# ML estimates (not first-principles results)

[ML-r²SCAN] ZrTiSi2 (Pmc21): imaginary part of the interband dielectric function at 1.25 eV = 31.0
[ML-r²SCAN] NiRu2Al3 (P4/mmm): imaginary part of the interband dielectric function at 1.25 eV = 13.1
[ML-r²SCAN] Zr12Mn (R-3m): imaginary part of the interband dielectric function at 1.25 eV = 42.9
[ML-r²SCAN] YMg2Au2In2 (R-3m): imaginary part of the interband dielectric function at 1.25 eV = 17.5
[ML-r²SCAN] SrGa11Ge2Ru6Rh (P-3m1): imaginary part of the interband dielectric function at 1.25 eV = 23.3
[ML-r²SCAN] Ca4Pd5Rh2Au6 (P-3m1): imaginary part of the interband dielectric function at 1.25 eV = 32.0
[ML-r²SCAN] Ba2CsPd3As4 (P-4m2): imaginary part of the interband dielectric function at 1.25 eV = 16.3
[ML-r²SCAN] SrPd2Ga (Pnma): imaginary part of the interband dielectric function at 1.25 eV = 20.0
[ML-r²SCAN] Ag3Zn2Ga4 (P3m1): imaginary part of the interband dielectric function at 1.25 eV = 51.5
[ML-r²SCAN] Sr2Au3Ag4In (R-3m): imaginary part of the interband dielectric function at 1.25 eV = 26.0
[ML-r2SCAN+rVV10] Y4AuBi2Te2 (C2/m): imaginary part of the interband dielectric function at 1.25 eV = 10.7
[ML-r²SCAN] ZnPt3P (I4mm): imaginary part of the interband dielectric function at 1.25 eV = 29.0
[ML-r²SCAN] La2Pd3Zn3 (Pmmn): imaginary part of the interband dielectric function at 1.25 eV = 27.9
[ML-r²SCAN] Al2Ru3 (R-3m): imaginary part of the interband dielectric function at 1.25 eV = 35.4
[ML-r²SCAN] Hf2Pd9Al (P4/mmm): imaginary part of the interband dielectric function at 1.25 eV = 16.6
[ML-r²SCAN] Y3Ag2Zn3 (I-42m): imaginary part of the interband dielectric function at 1.25 eV = 27.0
[ML-r²SCAN] NiPt2Zn5 (I4/mmm): imaginary part of the interband dielectric function at 1.25 eV = 19.8
[ML-r²SCAN] Sc2TiPt (R-3m): imaginary part of the interband dielectric function at 1.25 eV = 29.2
[ML-r²SCAN] CaSc3Pd4 (R-3m): imaginary part of the interband dielectric function at 1.25 eV = 14.0
[ML-r2SCAN+rVV10] RhTiTe4 (C2/m): imaginary part of the interband dielectric function at 1.25 eV = 17.0
[ML-r²SCAN] Ta8ZrMo2 (C2/m): imaginary part of the interband dielectric function at 1.25 eV = 24.7
[ML-r²SCAN] V3B2 (P4/mbm): imaginary part of the interband dielectric function at 1.25 eV = 34.1
[ML-r²SCAN] Ba2Pd2As (Fdd2): imaginary part of the interband dielectric function at 1.25 eV = 13.6
[ML-r²SCAN] PtTi4S8 (C2/m): imaginary part of the interband dielectric function at 1.25 eV = 16.2
[ML-r²SCAN] Ba3Zn3Sn4Pd (Pca21): imaginary part of the interband dielectric function at 1.25 eV = 19.0
[ML-r²SCAN] SrAuSb (P63/mmc): imaginary part of the interband dielectric function at 1.25 eV = 6.2
[ML-r²SCAN] PtZn3Ba4 (I4/mmm): imaginary part of the interband dielectric function at 1.25 eV = 14.3
[ML-r²SCAN] Cr4GaGeB2 (P-6m2): imaginary part of the interband dielectric function at 1.25 eV = 26.9
[ML-r²SCAN] TiCu3SiNi6 (P3m1): imaginary part of the interband dielectric function at 1.25 eV = 38.9
[ML-r²SCAN] Co2HfIn (P4/mmm): imaginary part of the interband dielectric function at 1.25 eV = 16.0
[ML-r²SCAN] Ca2Ir3PtSi4 (P-4m2): imaginary part of the interband dielectric function at 1.25 eV = 36.3
[ML-r²SCAN] Hf6InSb2 (P-62m): imaginary part of the interband dielectric function at 1.25 eV = 30.8